Learned estimates of DFT results for real and hypothetical materials (not first-principles results).

When R-3m Bi(0001) on Fm-3m ZrO2(111) is calculated with ML-r2SCAN+rVV10 (remark: this method failed a lab check), the work of separation per unit area is 0.3 J/m^2.